Estimated by a model fitted to DFT

At the surrogate r2SCAN+rVV10 level, La<sub>2</sub>O<sub>2</sub>S(0001) (P-3m1) with a NiAl(110) (Pm-3m) overlayer (remark: this method failed a lab check: work of separation) shows a work of separation of 0.97 J m-2.